- GaN(0001)–Nb3Ir interface: ML-r2SCAN with HSE06 band edges (remark: this method failed a lab check) electron barrier 0.7 eV
- AlGaLiSbO6 (Pna2_1), Li_i center: ML-r2SCAN with HSE06 band edges (remark: further charges may be stable) transition level above valence band (+1/0) 4.5 eV